According to ML-r2SCAN+rVV10 with HSE06 band edges, Pb_{Bi} in Bi1 Ga1 S3 (P21/m) (Δμ at the growth limit of lowest defect ΔHf) (remark: further charges may be stable) has a formation energy with the Fermi level at midgap of 0.24 eV.